Estimates, from a fitted model

# ML-estimated band-gap energy [eV]; ML-estimated enthalpy of formation [eV per atom]; ML-estimated Young's modulus [GPa]; ML-estimated volume per atom [Å³]
CdSi<sub>0.3</sub>C<sub>0.7</sub>O<sub>3</sub> (space group R-3c), 4.73 -1.8 100 11.35
Cr<sub>2</sub>LiNdO<sub>8</sub> (space group I-4), 2.50 -2.3 78 13.17
HgBrF, 2.97 -1.1 31.3 21.5
Cu<sub>2</sub>ZnSn<sub>0.58</sub>Ge<sub>0.42</sub>S<sub>4</sub> (space group I-4), 1.69 -0.59 83 19.44
RbAgHgGeS<sub>4</sub>, 2.19 -0.59 34.6 25.6
LiBa<sub>2</sub>P<sub>3</sub>O<sub>10</sub>, 7.29 -3.0 73 14.17
Sr<sub>4</sub>SiN<sub>4</sub>, 1.87 -1.1 87 17.88
TlPb<sub>8</sub>S<sub>2</sub>IBr<sub>12</sub>, 2.63 -0.9 24.4 30.9
Li<sub>0.6</sub>K<sub>0.4</sub>F, 11.64 -3.1 66 12.57
Si(SO<sub>3</sub>)<sub>2</sub>, 6.77 -1.8 54 13.46
Si<sub>0.891</sub>Sn<sub>0.099</sub>In<sub>0.02</sub>Ge<sub>0.02</sub>S, 1.64 -0.52 49.2 22.8
Ti(BrO3)3 (space group P63), 3.80 -0.55 47.0 14.75
Gd<sub>3</sub>AlO<sub>6</sub> (space group Cmc2<sub>1</sub>), 6.02 -3.7 172 13.66
LiMgGaO<sub>3</sub>, 5.55 -2.6 149 10.43
In<sub>0.05</sub>Ti<sub>0.95</sub>SiRu<sub>2</sub>, 0.21 -0.9 354 13.28
Sr<sub>2</sub>GeSe<sub>3.68</sub>S<sub>0.32</sub>, 2.27 -1.5 45.3 28.1